Estimates, from a fitted model

# ML-estimated hardness [GPa]; ML-estimated ΔH_f [eV/at.]; ML-estimated average volume per atom [Å³]; ML-estimated thermal conductivity κ [W/(m K)]; ML-estimated linear thermal expansion coefficient [ppm/K]
K₃PrSb₂Cu₄P₆, 3.49 -0.51 22 3.7 20
La₂LuTaO₇, 7.8 -3.69 14.2 1.2 9
GeRu₃, 6.8 -0.09 13.7 17 9
BaSrBe₃WO₈, 7.9 -2.95 12.1 2.1 10
NbB₆, 27.1 -0.17 8.5 40 4.9
Ni₄Sb₇.₀₆Sn₄.₉₄, 4.24 -0.21 23 23 13
Mg₂Co₁₁, 2.36 -0.02 12.2 52 12
OsSi2, 13.6 -0.39 14.0 20 6.1
Sc₂Ti₂Te₇, 1.85 -1.06 27 1.7 15
CoInS, 4.85 -0.45 16.9 4.9 12
HRh3C, 6.0 0.02 10.2 22 10
Cu2BN2, 6.4 -0.08 10.4 12 13
SrPt₂Se₃, 2.07 -0.92 24 1.5 13
Li₂Cd₀.₉₅Fe₀.₀₅Sn, 1.75 -0.34 18.6 10 29
Hf₀.₆₆Zr₀.₃₄B₂, 19.9 -1.10 10.0 110 5.8
Ce₀.₇₇Nd₀.₂₃B₆, 29.3 -0.54 10.1 45 5.8